ML estimates for real and hypothetical materials (not first-principles results):

non-crystalline Ta0.38Y0.33Zr0.29O2.025
functional: ML-r2SCAN+rVV10
remark: a learned potential made the glass
modulus of elasticity: 115 GPa

Zr3Co on SiGe(110)
functional: ML-r2SCAN with HSE06 band edges
remark: this method failed a lab check
φBn: 0.6 eV

Li2AgVO4 (No. 31)
functional: ML-HSEsol
estimated VBM–CBM gap: 4.1 eV

C4S2F12(12-2) (No. 2)
functional: ML-r2SCAN+rVV10
surface energy σ: 0.1 J m-2

BeCd3HgS5 (No. 119)
functional: ML-r²SCAN
average linear thermal expansion coefficient at 300 K: 5 ×10⁻⁶ K⁻¹

non-crystalline Ga7Ge24Se49Si20
functional: ML-r2SCAN+D3
remark: a learned potential made the glass
form. energy: -0.2 eV/atom

O5Sb (Cmmm), (001) surface
functional: ML-r²SCAN
surface energy σ: 0.2 J m-2

ScAg in contact with ZnO (0001)
functional: ML-r2SCAN with HSE06 band edges
remark: this method failed a lab check
φBn: -0.4 eV

HfTe2/ML BiOBr
functional: ML-r2SCAN+rVV10
work of separation without relaxation: 0.2 J m-2

ScNbC2 (No. 15)
functional: ML-r²SCAN
modulus of rigidity (G): 170 GPa

Bi4WO6Se2 (No. 6)
functional: ML-r2SCAN+rVV10
modulus of rigidity (G): 34 GPa

TbTaRh2(111) (No. 225)
functional: ML-PBEsol
surface energy σ: 1.5 J m-2